Machine-learning estimates for materials that may not exist.

When V_H migration in C8H8DyNO9 (space group P-1, no. 2) (ion charge: 1, path: the easiest) is calculated with ML-r2SCAN on a learned potential's paths, the E_m is 0.84 eV.

When diffusion of interstitial Se in Cu2 Ni3 Se8 (space group R-3m, no. 166) (path: the easiest) is calculated with ML-r2SCAN+rVV10 on a learned potential's paths, the E_m is 0.36 eV.